The following values are all machine-learning estimates of the named functional's results, rather than calculations or measurements. Some random noise has been added.

ML-HSE06 puts the pair binding strength (energy by which the neutral pair lies below its separate neutral constituents) for Ru at an interstitial site immediately neighbouring Be at a site normally held by Y in bixbyite Y2O3 at 5.2 eV.
The ML-HSE06 functional places the binding energy (energy released when two neutral defects form a neutral pair) for one Zn atom in place of a host Be atom next to a single S interstitial in wurtzite BeO at 1.4 eV.
The ML-HSE06 prediction for the binding energy (separated minus paired, all defects neutral) of a pair of adjacent defects in Al2O3 (C2/m) comprising an extra Ni atom between lattice sites and interstitial W is 1.66 eV.
For a system consisting of a vacant O site with the Ni-on-Al substitution as its nearest neighbour in rhombohedral LaAlO3 (remark: all defects neutral), the ML-HSE06 defect-defect binding energy is 2.5 eV.
[ML-HSE06] The neutral complex binding energy for F occupying one Se site and an extra Zn atom on the monolayer side by side in monolayer WSe2 is about 2.68 eV.
The predicted pair stabilization energy (energy saved by combining two neutral defects into a neutral complex) for the Cr interstitial immediately neighbouring substitutional Cl on the As site in AlAs (F-43m), using ML-HSE06, is 0.2 eV.
The ML-HSE06 result for the binding energy (neutral pair relative to its separate neutral parts, positive if bound) of the first-neighbour pair formed by Si occupying one S site and an extra Na atom on the monolayer in monolayer MoS2 is 2.1 eV.
ML-HSE06 | Te on the P sublattice as a nearest neighbour of the V_Ga defect in GaP | pair binding strength (energy by which the neutral pair lies below its separate neutral constituents) | 2.7 eV
Based on ML-HSE06, the pairing energy (isolated neutral defects minus neutral pair, positive if bound) for the 1NN complex of Mn at an interstitial site with C occupying one In site in InP is estimated at 3.3 eV.
Note on the first-neighbour pair formed by Sc on the W sublattice and N at an interstitial site in WS2 (P63/mmc): complex binding energy (sum of the two neutral formation energies minus that of the neutral pair) with ML-HSE06 is 0.9 eV.
In the case of the 1NN complex of a single Sc interstitial with Re at a site normally held by C in C, the defect-pair binding energy (all species neutral, positive for attraction) from ML-HSE06 is 4.7 eV.
The short answer is that the ML-HSE06 pair dissociation energy (energy needed to split the neutral pair into isolated neutral defects) for the Ge-on-Te substitution with an extra F atom on the monolayer as its nearest neighbour in monolayer MoTe2 is about 2.95 eV.
The neutral-state binding energy that ML-HSE06 assigns to a pair of adjacent defects in zinc-blende ZnSe comprising Ba at a site normally held by Zn and one W atom in place of a host Zn atom is about 0.5 eV.
This section concerns one Pt atom in an interstitial position as a nearest neighbour of interstitial Pd in SnO, whose pair binding strength (energy by which the neutral pair lies below its separate neutral constituents) in ML-HSE06 is 1.39 eV.
If ML-HSE06 is used for Hf substituting for Ga in the first coordination shell of the H-on-O substitution in InGaZnO4 (P2/m), the resulting neutral-pair binding energy is about 0.90 eV.
Entry for the 1NN complex of a single Li adatom with one F atom adsorbed on the sheet in monolayer MoSe2: ML-HSE06 binding energy (separated minus paired, all defects neutral) = about 3.4 eV.
The ML-HSE06 defect-pair binding energy for bulk 2H-WS2 with the Ta-on-W substitution sitting right next to the S vacancy (remark: all defects neutral) is 0.0 eV.
